Rough figures, taken from calculations and perturbed at random.

Here the VBO (SrZr0.5Ti0.5O3 relative to SrSn0.25Ti0.75O3) for the SrZrxTi1−xO3 (x = 0.5)/SrSnxTi1−xO3 (x = 0.25) heterojunction on SrTiO3(001) is given by approximate dielectric-dependent hybrid+SOC as -0.21 eV.
For a scandium–strontium defect pair (Sc_Hf–Sr_Hf) in orthorhombic hafnium(IV) oxide (Pca21), the binding energy (energy cost of separating the pair) for neutral pair from neutral constituents at the approximate HSE06 hybrid DFT level of theory is about 0.5 eV.
The approximate r2SCAN meta-GGA value of the Em along [0 0 1] for tin hopping between interstitial positions in zircon-type ZrSiO4 (I41/amd, +4 charge state) (remark: In r2SCAN a form with the displaced host atom further from the guest, or the host further rearranged, lies up to 0.6 eV below the lowest compact form) is about 0.82 eV.
The approximate r2SCAN with HSE06 band edges number for the φBp of LaNi3 on a CdZnTe2(001) substrate (remark: this method failed its lab check) is about 1.91 eV.
Checked the approximate r2SCAN (VASP, unrelaxed) change in electron Schottky barrier height for Se substituting for Si at site 1, coordinated by 3 Ge and 1 Si, in an amorphous Ti0.50(Si,Ge)0.50 contact layer on Si0.5Ge0.5 (wide sample 6) and got about -0.22 eV.
Using approximate HSE06 hybrid DFT, we find that the binding energy (energy cost of separating the pair) for neutral pair from neutral constituents for a vacancy of Al next to a vacancy of O in rhombohedral LaAlO3 (R-3c) is 7.0 eV.
Applied to an aluminum–vacancy defect pair (Al_Sc–V_O) in cubic scandium sesquioxide (Ia-3), approximate HSE06 hybrid DFT gives the binding energy (energy cost of separating the pair) for neutral pair from neutral constituents as -0.3 eV.
The approximate r2SCAN meta-GGA data give the interface segregation energy with respect to a bulk-like site in GaAs for the In0.25Ga0.75As/GaAs(001) heterostructure with an interfacial As atom replaced by C (1.56 x 10^14 cm^-2) as about -0.01 eV.
